Estimated by a model fitted to DFT

According to ML-estimated r2SCAN+rVV10, P-6m2 MoP(0001) on P6/mmm LaCu2(10-11) has a work per unit area to separate the interface into two free surfaces of 3.28 J m⁻².

At the ML-estimated r2SCAN+rVV10 level, cubic YMg (100) deposited on cubic Fe4N (111) shows a work per unit area to separate the interface into two free surfaces of 3.16 J m⁻².